Estimates from a network trained on simulations for known or invented materials:

formula, functional, interfacial energy per unit area (γ_int) [J/m²]
CaSi on InP(001), ML-r2SCAN, -0.45